tetragonal ScTiCu4ZnAl(110) surface (space group No. 123); ML-RPBE; adsorption energy of S by RPBE: -2.81 eV
triclinic SrAg2SnSe3S (space group No. 1); ML-HSE06; electronic permittivity: 6.70
RbNi2GaO6 (space group C2/m); ML-r2SCAN+U; hole mass: 4.2 m_e
orthorhombic NaAlSeS (space group No. 24), vacant aluminum site (VAl), in the growth environment that most promotes this defect; ML-r2SCAN with HSE06 band edges (remark: further charges may be stable); formation energy with Fermi level in mid gap: 2.17 eV
Zr2CN (space group R32); ML-r2SCAN; phonon-limited resistivity at 300 K: 14.4 μΩ cm
MgRuSb (space group P4/nmm), Ru and Sb on each other's sites, charge: 0; ML-r2SCAN; energy to exchange two nearby atoms: 3.24 eV
cubic Ni2CoS4 (space group No. 227); ML-r2SCAN; plasma frequency: 2.55 eV
monoclinic GaAsS3 (space group No. 12); ML-r2SCAN+rVV10; hole mass: 1.13 m_e
orthorhombic SrYBO4 (space group No. 62); ML-r2SCAN; bulk modulus: 120 GPa
glassy B–Si–Zr–O–N (18.2 at.% B, 12.9 at.% Si, 9.3 at.% Zr, 35.8 at.% O and 23.9 at.% N); ML-r2SCAN with HSE06's shift (remark: a learned potential made the glass; this method failed a lab check); predicted Tauc gap: 3.95 eV
single-layer SnSe on a Cu (110) electrode; ML-r2SCAN+rVV10; unrelaxed work of separation: 1.56 J/m²
tetragonal Sr4P2O(001) surface (space group No. 139), from the bulk band edges; ML-r2SCAN+rVV10; ionization energy: 3.44 eV
orthorhombic MgBeHf2P2O8 (space group No. 20); ML-r2SCAN+U; bulk modulus: 150 GPa
monoclinic AgBS2(100) surface (space group No. 15), from the bulk band edges; ML-HSE06; ionization energy: 5.89 eV
cubic Ti6OsSi (space group No. 200); ML-r2SCAN; plasma frequency: 2.59 eV
glassy Si–Sc–La–O–N (22.4 at.% Si, 12 at.% Sc, 5.6 at.% La, 37.8 at.% O and 22.2 at.% N); ML-HSE06 (remark: a learned potential made the glass); predicted gap with tail states: 4.21 eV